A fitted model's guesses for materials that may not exist (not calculations)

Compound  Theory  Remark  E_c − E_F at the interface [eV]
Ti3C2Cl2–single-layer BiOBr interface  ML-r²SCAN+rVV10 with HSE06 band edges  this method failed a lab check  -0.15
TiTe2–single-layer GaTe interface  ML-r²SCAN+rVV10 with HSE06 band edges  this method failed a lab check  1.33
ZrSiTe–single-layer GaS interface  ML-r²SCAN+rVV10 with HSE06 band edges  this method failed a lab check  1.33
Ir (111)–single-layer GeS interface  ML-r²SCAN+rVV10 with HSE06 band edges  this method failed a lab check  1.02
Pt (110)–single-layer antimonene interface  ML-r²SCAN+rVV10 with HSE06 band edges  this method failed a lab check  0.96
Ag (111)–single-layer GaS interface  ML-r²SCAN+rVV10 with HSE06 band edges  this method failed a lab check  0.46
monolayer GeS on Cr(100)  ML-r²SCAN+rVV10 with HSE06 band edges  this method failed a lab check  1.08
Ru (10-11)–single-layer BiOBr interface  ML-r²SCAN+rVV10 with HSE06 band edges  this method failed a lab check  -0.49